Estimated by a model fitted to DFT

Formula & Symmetry & System & Functional & Migration barrier [eV] \\
\hline
SiC & P6$_{3}$mc & diffusion of the $\mathrm{Co_{Si}}$-$\mathrm{V_{Si}}$ complex, 4H, singly positive & surrogate DFT-HSE06 & 5.57 \\